Estimated by a model fitted to DFT

* La (111)/ZrN (110): ML-r2SCAN+rVV10 (remark: this method has passed no lab check, and failed one on pairs that react) work of separation 2.94 J/m²
* NaCl-type TbTe (100) on a tetragonal GeO2 (100) substrate: ML-r2SCAN+rVV10 (remark: this method failed a lab check: work of separation) work of separation 1.78 J/m²
* hexagonal V2AlC (10-10) on a hexagonal MoSe2 (0001) substrate: ML-r2SCAN+rVV10 (remark: this method failed a lab check: work of separation) work of separation 0.59 J/m²
* I4/mmm TiH2(101) on I-42d AgInSe2(103): ML-r2SCAN+rVV10 (remark: this method failed a lab check: work of separation) work of separation 1.04 J/m²
* P21/m ZrSe3(001) on I-42d CuAlS2(101): ML-r2SCAN+rVV10 work of separation 0.29 J/m²
* rhombohedral Ni3Se2 (01-12) on an ilmenite-type CaSnO3 (01-12) substrate: ML-r2SCAN+rVV10 (remark: this method failed a lab check: work of separation) work of separation 0.53 J/m²
* monoclinic BiSe2 (100) on a TiO2 (101) [I4_1/amd] substrate: ML-r2SCAN+rVV10 work of separation 0.35 J/m²
* cubic YIr2 (100) on a tetragonal Si3Ge (112) [diamond structure (110)] substrate: ML-r2SCAN+rVV10 (remark: this method failed a lab check: work of separation) work of separation 3.87 J/m²
* Pm-3m ThTe(110) on F-43m CdSe(110): ML-r2SCAN+rVV10 (remark: this method failed a lab check: work of separation) work of separation 1.05 J/m²
* P63/mmc Co(0001) on I-43d Sc4C3(110): ML-r2SCAN+rVV10 (remark: this method failed a lab check: work of separation) work of separation 2.99 J/m²
* P63/mmc Co(10-11) on Pnma Ir3Si4(100): ML-r2SCAN+rVV10 work of separation 3.83 J/m²
* orthorhombic Hf3AlN (001) on a rhombohedral GeTe (11-20) substrate: ML-r2SCAN+rVV10 (remark: this method failed a lab check: work of separation) work of separation 2.14 J/m²